{"formula": "As2Ga2Ge", "sg": "R3m", "xc": "ML-r2SCAN meta-GGA", "valence-band hole effective mass [m_0]": 0.289}